Predictions of a model fitted to DFT for materials that may not exist (not simulated directly)

ML-r2SCAN+rVV10 with HSE06 band edges predicts that Cu(001) on YTaO4(−111) (M′-fergusonite structure) has an electron barrier of 1.63 eV.

ML-r2SCAN+rVV10 predicts that tetragonal GeO2(110) on top of TiO2(110) (P4_2/mnm) (remark: this method failed a lab check) has a work of separation of 0.97 J/m².

ML-r2SCAN+rVV10 with HSE06 band edges predicts that F-43m YNiSb(100) on Pnma CaTiO3(001) has a valence offset (film less substrate) of 3.77 eV.

ML-RPBE predicts that the (132) surface of ZnIn2Te4 (I-4) has an adsorption energy of OH by RPBE of 0.63 eV.

ML-r2SCAN0 gives BiGaO3 (P2_1/m) a formation energy of -1.66 eV/atom.

ML-r2SCAN+rVV10 predicts that RuGa31P32 (P-43m) has a formation energy of -0.49 eV/atom.

ML-DFT (r2SCAN) predicts that the neutral carbon vacancy in HgCTe (Pmma) (under carbon-rich conditions) has a formation energy of 2.64 eV.

ML-DFT (r2SCAN) predicts that the Bi–Zr antisite pair in Bi2Zr4O11 (P31m) (charge: 0) has an energy to exchange two nearby atoms of 1.19 eV.

ML-r2SCAN+rVV10 with HSE06 band edges predicts that cuprite Cu2O(110) on top of orthorhombic SrCaSn(101) has a valence offset (film less substrate) of -1.31 eV.

ML-r2SCAN+U+rVV10 predicts that VO(HNbO4)·2H2O (P2_1/c) has a bulk modulus of 48.9 GPa.

ML-DFT (r2SCAN) predicts that SrNb2GeS4 (P3_221) (remark: without LO-TO splitting) has a highest zone-center phonon of 405 cm-1.

ML-DFT (r2SCAN) gives the (011) facet of Zn2InP4N9 (Pbam) a surface energy of 1.62 J/m2.

ML-HSE06 + SOC gives the interface of GaAs with In0.3125Al0.5Ga0.1875P, (110) orientation, at the in-plane lattice constant of GaAs (remark: this method failed a lab check) an electron barrier from the first layer into the second of 0.14 eV.

ML-r2SCAN+rVV10 gives a Ni(111) coating on BeO(11−20) (wurtzite type) (remark: this method failed a lab check) a work of separation of 0.94 J/m².

ML-RPBE gives the (001) facet of Zr2RuSb3 (P-4m2) an adsorption energy of HCOO by RPBE of -0.97 eV.

ML-r2SCAN, quasi-harmonic to first order gives Pd3Si2S6 (R-3m) a mean linear thermal expansion at 300 K by r2SCAN of 10.8 10⁻⁶/K.

ML-DFT (r2SCAN) predicts that (In,Sn)Ox-inserted amorphous SiO2/HfO2 (inserted cations: 75% In, 25% Sn) (remark: a learned potential made the glass; this method failed a lab check; the HfO2 is largely crystalline) has a threshold shift of -0.126 V.

an ML model of a dielectric-dependent hybrid + SOC predicts that Sr0.5Pb0.5HfO3/PbTiO3 on In0.5Y0.5ScO3(001) (remark: this method failed a lab check) has a hole barrier from the first layer into the second of -0.25 eV.

ML-r2SCAN with HSE06 band edges gives gallium-site lithium in AgNi2GaS4 (Pmn2_1) (remark: further charges may be stable) a transition level above valence band (+1/0) of 0.32 eV.

ML-hybrid DFT (HSE06) predicts that silicon-site boron in Cu2HgSiTe4 (I-42m) (remark: further charges may be stable) has a transition level above valence band (0/-1) of 0.03 eV.

ML-r2SCAN on a learned potential's paths gives Ge migration by the interstitial mechanism in FeGe2 (Fddd) (path: the easiest) a migration barrier of 0.20 eV.

ML-DFT (r2SCAN) gives the (110) surface of Li2CuTi (F-43m) a surface energy of 1.09 J/m2.

ML-DFT (r2SCAN) predicts that Y2InH (P4/nmm) has a shear modulus of 34.0 GPa.

ML-revTPSS predicts that Pd5Pt6Au5 (P2/m) has a formation energy of -0.03 eV/atom.